trigonal NpCr2Mg4S9 [P321], (10-10) slab; ML-r2SCAN+rVV10; height of occupied surface states above the valence-band maximum (VBM): 0.272 eV
orthorhombic Mo2O11P2 [Pnma], point defect Fe_Mo, at the defect's most favorable μ limit; ML-r2SCAN with HSE06 band edges (remark: further charges may be stable); formation energy in the +2 charge state with the Fermi level at the valence band maximum: 1.60 eV
RbK2AlAs2 [Ibam]; ML-r2SCAN+rVV10; hole effective mass along c: 0.61 m_e
orthorhombic MgCa3O4 [Cmmm]; ML-DFT (r2SCAN); m*_pol (electron): 1.18 m_e
cubic NiCa31O32 [Pm-3m]; ML-r2SCAN+U shifted to the HSE06 gap; Abbe number V_d: 45.9
trigonal Ca4UTeW2O16 [P-3m1]; ML-DFT (r2SCAN); m_e* (∥ ab): 7.4 m_e
orthorhombic Al2InSc2 [Cmmm]; ML-DFT (r2SCAN); longitudinal wave velocity: 6.00 km s⁻¹
hexagonal Co4FeTh [P-6m2]; ML-DFT (r2SCAN); reflectance at the local minimum of the reflection spectrum: 55.8 %
trigonal SnNiBaF6 [P3]; ML-r2SCAN+U; phonon cutoff frequency: 481 cm^-1
trigonal Hf2MgO6 [P321]; ML-DFT (r2SCAN); elastic stiffness C11: 309 GPa
orthorhombic Be2CaKCs2F9 [P212121]; ML-r2SCAN shifted to the HSE06 gap; ideal solar cell efficiency for a 0.5 μm thick absorber with direct absorption only: 0.1 %
tetragonal Al2Ir4PtMg [P4/mmm]; ML-DFT (r2SCAN); μ_0M: 0.094 T